Surrogate-model predictions

We ran ML-predicted HSE06 on the In_C-F_i complex in 4H-SiC (P63mc) and found that its neutral binding energy is 2.54 eV.
We ran ML-HSE06 on a nearest-neighbor pair of an extra, interstitial nickel atom and an extra, interstitial carbon atom in diamond cubic Si and found that its pair binding energy for a Fermi level at the conduction band's bottom is 0.92 eV.
We ran ML-HSE06 on a Be_i interstitial beside a Nb_Ga substitution in beta-Ga2O3 (C2/m) and found that its binding energy of the +3 complex is -0.75 eV.
We ran ML-HSE06 on the N_C-Si_C pair in diamond and found that its binding energy of the complex formed via N_C(+1) + Si_C(0) → N_C–Si_C(+1) is 1.14 eV.
When the Li_i-N_i pair in monoclinic HfO2 is calculated with surrogate HSE06 (remark: shallow levels aren't counted), the transition level above valence band (0/-2) is 3.43 eV.
We ran estimated HSE06 on an interstitial Co atom adjacent to a single Li atom replacing B in cubic BAs and found that its binding energy of the +1 complex is 0.84 eV.
When a complex of a single Li interstitial and interstitial Sn at nearest-neighbour separation in rutile SnO2 (P42/mnm) is calculated with ML-HSE06 (remark: shallow levels aren't counted), the E(+2/+1) − E_VBM is 2.63 eV.
When the first-neighbour pair formed by substitutional Sr on the Ga site and F at a site normally held by N in wurtzite GaN is calculated with ML-HSE06, the binding energy in the neutral charge state is 3.52 eV.
When the nearest-neighbour configuration of S on the O sublattice and the Ge_In substitutional defect in bixbyite In2O3 (Ia-3) is calculated with estimated HSE06 (remark: shallow levels aren't counted), the transition level below conduction band (+5/+3) is 2.03 eV.
We ran surrogate HSE06 on interstitial Cr next to interstitial Cu in rock-salt MgO (remark: shallow levels aren't counted) and found that its transition level for +4/+3 relative to the VBM is 1.71 eV.
We ran surrogate HSE06 on the Mn_i-O_i complex in zinc-blende SiGe (an ordered alloy) and found that its binding energy of the 0 complex is 0.48 eV.
We ran ML-predicted HSE06 on the nearest-neighbour pair of an interstitial Li atom and an extra Cu atom between lattice sites in low quartz (SiO2) (remark: shallow levels aren't counted) and found that its ε(+3/+2) − E_V is 0.89 eV.